# Values estimated by a neural network

Within ML-r²SCAN+rVV10 with HSE06 band edges, Pt(001) in contact with SnO(001) is found to have a Schottky barrier to the conduction band of 0.0 eV.